Estimates for ideal, clean interfaces

ML-predicted r²SCAN+rVV10 gives a MgO (100)/K2PdCl6 (100) junction a work of separation per unit area of 0.3 J/m^2.

ML-predicted r²SCAN+rVV10 predicts that P4mm PbTiO3(100) on P4/nmm PrOCl(001) has a work of separation per unit area of 0.7 J/m^2.

ML-predicted r²SCAN+rVV10 gives Pnma TiSi(110) on Cmcm ZrSi2(010) a work of separation per unit area of 2.9 J/m^2.

ML-predicted r²SCAN+rVV10 predicts that an Ag (110)/hexagonal CdSe (11-20) junction (remark: this method failed a lab check: work of separation) has a work of separation per unit area of 0.9 J/m^2.

ML-predicted r²SCAN+rVV10 predicts that a ScSb (100)/SrGa4 (101) junction has a work of separation per unit area of 1 J/m^2.

ML-predicted r²SCAN+rVV10 predicts that a Sr (10-10)/Er (10-10) junction has a work of separation per unit area of 1.3 J/m^2.

ML-predicted r²SCAN+rVV10 gives Cd(0001) on LiTaO3(10−10) (lithium niobate structure) (remark: this method failed a lab check: a work of adhesion's change between two substrates) an interface separation energy of 0.4 J/m^2.

ML-predicted r²SCAN+rVV10 predicts that an Y3Ge5 (010)/TiS2 (0001) junction (remark: this method failed a lab check: work of separation) has a work of separation per unit area of 1.2 J/m^2.

ML-predicted r²SCAN+rVV10 gives Fm-3m ZrB12(111) on I4/mcm Hf2Ge(112) a work of separation per unit area of 5 J/m^2.

ML-predicted r²SCAN+rVV10 predicts that a Pt2Ge (10-10)/Nb3Te (111) junction has a work of separation per unit area of 4.3 J/m^2.

ML-predicted r²SCAN+rVV10 gives an InP (110)/Y3Al5O12 (110) junction a work of separation per unit area of 1.2 J/m^2.

ML-predicted r²SCAN+rVV10 predicts that a PtSn2 (110)/GaAs (110) junction (remark: this method failed a lab check: work of separation) has a work of separation per unit area of 0.8 J/m^2.